Estimates for ideal, clean interfaces

Compound & Functional & Remark & Interfacial work of separation [J m-2] \\
\hline
cubic HfRu(100) grown on hexagonal LaBr$_{3}$(11$\bar{2}$0) & ML-r²SCAN+rVV10 & this method failed a lab check: work of separation & 0.9 \\
monoclinic CuAl(001) grown on tetragonal Bi$_{2}$OS$_{2}$(001) & ML-r²SCAN+rVV10 & this method failed a lab check: work of separation & 1 \\